ML-DFT-HSE06 gives V_{N} in Sn3N4 in #159 (remark: further charges may be stable) a (+/0) charge transition level above the VBM of 1.6 eV. ML-DFT-r2SCAN predicts that the LiCa3OsO6 (10-11) surface in #167 (from the bulk band edges) has an ionization potential (IP) of 3.9 eV. ML-r²SCAN+rVV10 predicts that R-3m TlErS2(0001) on Pbcn MgTe2O5(010) (remark: this method failed a lab check) has a work of separation per unit area of 0.2 J/m². ML-r²SCAN+rVV10 gives KRbMgBi2O5 in #198 a compression modulus of 34 GPa. ML-DFT-HSE06 gives Pb2CdO2ICl in #8 an estimated E_gap of 3.0 eV. ML-r²SCAN+rVV10 with HSE06 band edges gives PrMg (110) on a RuS2 (100) substrate (remark: this method failed a lab check; 4f levels left out) an n-type Schottky barrier height of 0.1 eV. ML-r²SCAN+rVV10 gives an InN (11-20)/CuNbO3 (021) stack (remark: this method failed a lab check) a work of separation per unit area of 1.4 J/m². ML-DFT-r2SCAN gives the YSb/AlGaN2 (0001) metal-semiconductor junction an interfacial energy of 0.8 J/m². ML-DFT-r2SCAN predicts that Si3Mo on amorphous Al2O3 (remark: a learned potential made the glass) has an unrelaxed Wad of 1.3 J/m². ML-DFT-r2SCAN gives a solid solution of platinum in aluminum at a temperature of 850 K a ΔG_seg at grain boundaries of -0.6 eV. ML-r²SCAN+rVV10 predicts that the interface between CoAl (110) and HfGeO4 (001) (remark: this method failed a lab check) has an interface separation energy of 1.4 J/m². ML-r²SCAN on a learned potential's paths gives V_{O} migration in C9H12O5 in #2 (ion charge: -2, path: the easiest) a migration energy barrier of 1.0 eV. ML-r²SCAN+U predicts that RuNi2GeO6 in #146 has an effective mass of electrons of 5 mₑ. ML-DFT-r2SCAN predicts that CoTa2Al in #139 has a formation enthalpy of -0.2 eV per atom. ML-DFT-r2SCAN predicts that Hf2Cu on Ga2AsP(001) has an interfacial energy of -0.2 J/m². ML-DFT-r2SCAN predicts that melt-quenched amorphous 69HfO2-17ZrO2-14TiO2 (mol%) (remark: a learned potential made the glass) has a DC dielectric constant of 21.